Learned estimates of DFT results for known or invented materials (not simulated directly):

compound, space group, theory, ε_inf
barium calcium telluride Ba2CaTe3, "P-3m1, trigonal", ML-r²SCAN and r²SCAN+rVV10, 5.58
yttrium manganese oxide Y4Mn2O7, "Cmce, orthorhombic", ML-hybrid DFT (HSE06), 4.96